A fitted model's guesses.

ScPd2Ga on InAs(110) / ML-r²SCAN / interface energy E_int 0.31 J/m2
AgCd26Se26I (F-43m), neutral I vacancy, I-rich / ML-r²SCAN / energy of formation 2.43 eV
Cu2CdSiSeS3 (Cm), P on S's site / ML-DD-RSH-CAM (remark: further charges may be stable) / acceptor ionization energy (0/1-) 1.23 eV
amorphous P0.6Mg0.4O1.9 on monolayer WS2 / ML-r2SCAN with hybrid band edges (remark: a learned potential made the glass; this method failed a lab check) / ΔEc (P0.6Mg0.4O1.9 relative to WS2) 2.93 eV
TiSn2O6 (P21/c) / ML-r2SCAN+rVV10 / predicted energy band gap 2.51 eV
Si0.46875Ge0.53125/Si0.9375Ge0.0625 on In0.28Al0.72As(001) / ML-HSE06 + spin-orbit coupling (remark: this method failed a lab check) / valence band offset Ev(Si0.46875Ge0.53125) − Ev(Si0.9375Ge0.0625) 0.23 eV
Ba5Cr6O14 (Cmc21) / ML-r²SCAN / E_form -2.66 eV per atom
Ba12Ag6In (Im-3) / ML-r²SCAN / elastic shear modulus 7.3 GPa
Na2Se(111) (Fm-3m) grown on PbS(110) (Fm-3m), coincidence cell 2 / ML-r2SCAN+rVV10 with HSE06 band edges / valence band offset Ev(Na2Se) − Ev(PbS) -1.02 eV
LiCuZn4 (P4/mmm) / ML-r²SCAN / resistivity ρ at 300 K 6.6 μΩ-cm
CuScHf2N4 (P-3m1), neutral N vacancy, N-rich / ML-r²SCAN / energy of formation 3.54 eV
amorphous Ga0.19Sn0.09In0.06Se0.66 / ML-r2SCAN+rVV10 (remark: a learned potential made the glass) / elastic modulus (E) 27.6 GPa